1. YSn3 on top of 4H-SiC(0001): ML-r2SCAN with HSE06 band edges (remark: this method failed a lab check) electron barrier 1.36 eV
2. SrVO3 on top of ZnO(10-10): ML-r2SCAN with HSE06 band edges (remark: this method failed a lab check) electron barrier 0.02 eV
3. RhAs on top of 6H-SiC(000-1): ML-r2SCAN with HSE06 band edges (remark: this method failed a lab check) electron barrier 0.99 eV
4. YRh5 on top of AlGaAs2(001): ML-r2SCAN with HSE06 band edges (remark: this method failed a lab check) electron barrier 0.83 eV
5. ScNi2 on top of 6H-SiC(0001): ML-r2SCAN with HSE06 band edges (remark: this method failed a lab check) electron barrier 1.16 eV
6. PtBi on top of β-Ga2O3(010): ML-r2SCAN with HSE06 band edges (remark: this method failed a lab check) electron barrier 1.05 eV
7. Ca5Au3 on Ge(111): ML-r2SCAN with HSE06 band edges (remark: this method failed a lab check) electron barrier 0.47 eV
8. Ti3Pt5 on top of N-terminated diamond(100): ML-r2SCAN with HSE06 band edges (remark: this method failed a lab check) electron barrier 3.43 eV